Neural-network predictions for real and hypothetical materials

With ML-HSE06 hybrid DFT, we obtain for a Pb dopant on a Tl site (PbTl) in Tl4RaSe7 in Pc (remark: further charges may be stable) a (0/−) level relative to the valence band maximum of 0.88 eV.

Calculations on Y2Zn2TaN5 in Cm with ML-r2SCANh yield a predicted band gap of 2.13 eV.

With ML-HSE06 hybrid DFT, we obtain for GeAsSe in C2/m an electronic part of the relative permittivity (εel) of 9.8.

Calculations on CsIr4GaAl2Ge in P4/nmm with ML-r2SCAN+rVV10 yield a predicted band gap of 0.00 eV.

Calculations on Au3RhAg4 in Immm with ML-r2SCAN meta-GGA yield a predicted band gap of 0.00 eV.

Calculations on a dilute Fe impurity in tin (Sn) in I41/amd with ML-r2SCAN meta-GGA yield a solution energy relative to the elemental solute of 1.41 eV.

With ML-r2SCAN meta-GGA, we obtain for Pr4MgGa in F-43m (remark: 4f levels left out) a predicted band gap of 0.00 eV.

With ML-r2SCAN+rVV10, we obtain for a-Mo55B23P22 (3.587 g/cm3) (remark: a learned potential made the glass) a per-atom formation energy of 0.16 eV atom⁻¹.

Calculations on a-CaO-SiO2 (molar ratio 71:29) with ML-r2SCAN with HSE06's shift (remark: a learned potential made the glass; this method failed a lab check) yield a predicted Tauc-plot optical bandgap of 5.47 eV.

Calculations on the (0001) MnCu2Sn2 surface in P-3m1 with ML-RPBE yield a DFT (RPBE) adsorption energy for O* of 0.94 eV.

With ML-r2SCAN meta-GGA, we obtain for the (101) surface of SmSCl in P4/nmm a surface energy γ of 0.55 J m-2.

Calculations on a crystalline Au3Ta electrode on a-Al2O3, with 4.5 interfacial O atoms per nm² with ML-r2SCAN meta-GGA (remark: a learned potential made the glass) yield an unrelaxed work of separation of 2.63 J m-2.